Wherever a method is named below, the value is a machine-learned estimate of what it would give, not a calculation or measurement. Some random noise has been added.

For the TiN(001)/Mo2C(111) (ζ-Fe2N structure) interface after the addition of 8.2 atoms/nm² of H (remark: this method has passed no lab check, and failed one on pairs that react), the relaxed work of adhesion expected from ML-r2SCAN+rVV10 is 1.62 J/m².
For the work of separation (relaxed, with the impurity staying on whichever surface gives the lower energy) of TiAl(101)/Hf-ended SrHfO3(010) (orthorhombic perovskite structure) with Al at an areal density of 10.5 nm^-2 between film and substrate (remark: not checked against measurements), ML-r2SCAN yields 0.72 J/m2.
For the binding energy (separated minus paired, all defects neutral) for an extra Ru atom on the monolayer with one Ni atom in place of a host W atom as its nearest neighbour in monolayer WSe2, the ML-HSE06 value is 3.4 eV.
If you need the interfacial work of separation (both surfaces relaxed, impurity retained by the one that binds it more strongly) for Ti-ended tetragonal perovskite-type PbTiO3(100) coated with Mo(110), with 6.1e14 atoms/cm² of Cl at the boundary (remark: this method failed a lab check: a work of adhesion's change between two substrates), ML-r2SCAN+rVV10 gives 0.59 J/m².
The ML-HSE06 number for the full dissociation energy (cost of separating the cluster into a vacancy and individual dopants, all neutral) of a monovacancy with one P and three Se substituted in its first shell in Ge is 7.87 eV.
In ML-HSE06, the binding energy (cost of moving the two defects far apart, all species neutral) associated with the nearest-neighbour configuration of a vacancy on the N sublattice and the Fe-on-Si substitution in Si3N4 (P63/m) is 4.86 eV.
The ML-HSE06 prediction for the pair binding energy (energy of the isolated neutral defects minus that of the neutral pair) of monolayer MoSe2 with the V_Se defect sitting right next to substitutional Li on the Mo site is 2.6 eV.
The ML-r2SCAN result for the interface segregation energy (lowest-energy interface site minus semiconductor bulk site) of an interstitial Pd atom in the interfacial region of Zr5Si3 (Mn5Si3 type)/Ge(110) (remark: an idealized interface) is -1.95 eV.
Modelling a single S atom replacing Si directly beside one F atom in place of a host Ge atom in SiGe, ordered as zinc blende (the real alloy is random) with ML-HSE06, one finds that the binding energy (separated minus paired, all defects neutral) is 2.42 eV.
In ML-r2SCAN+rVV10, the relaxed interfacial work of separation associated with Cd(0001)/BaWO4(001) (scheelite structure) with P at an areal density of 11.9 nm^-2 between film and substrate (remark: this method failed a lab check: a work of adhesion's change between two substrates) is about 0.4 J/m2.
The short answer is that the ML-r2SCAN relaxed film-substrate work of separation for Ru(0001) on baddeleyite-type HfO2(001) with B at an areal density of 6.3 nm^-2 where the two meet (remark: not checked against measurements) is 1.9 J/m².
The ML-HSE06 data give the neutral binding energy (referenced to the two isolated neutral defects, positive if pairing is favoured) for substitutional vanadium on the Si site immediately neighbouring Sc on a host lattice site in silicon as about 2.9 eV.
The ML-r2SCAN number for the relaxed work of separation of A-type sesquioxide-type La2O3(0001) coated with Cr(110), with an amount of Cl equivalent to 1/4 ML at the boundary (remark: not checked against measurements) is 0.7 J/m2.
For reference, the ML-r2SCAN work of separation for an overlayer of Pt(001) on InTaO4(010) (wolframite structure) with 1 ML of Cl at the buried interface (remark: not checked against measurements) is 0.0 J/m2.
Next is Pd at an interstitial site in the interfacial region of VN (rock salt)/Si(110) (remark: an idealized interface), where ML-r2SCAN puts the segregation energy (minimum dopant energy over interface sites minus its energy within the semiconductor) at about -0.63 eV.
Next is substitutional Ga on the Si site at an interface site in the YRh2/SiGe(001) stack (remark: an idealized interface), where ML-r2SCAN puts the dopant segregation energy at -0.77 eV.
The ML-r2SCAN value of the best-site segregation energy (interface minus semiconductor interior) for an interface between amorphous La2O3 and Si(001) containing the Ni interstitial (remark: an idealized interface; a learned potential made the glass) is -0.39 eV.
